Properties predicted by machine learning for known or invented materials:

1. monoclinic ordered Cs₁.₅K₀.₅GeO₃ [#11]: ML-DFT (r2SCAN) shear modulus 14.8 GPa
2. orthorhombic CuSn₂P₆Ru₃ [#65]: ML-DFT (r2SCAN) shear modulus 74 GPa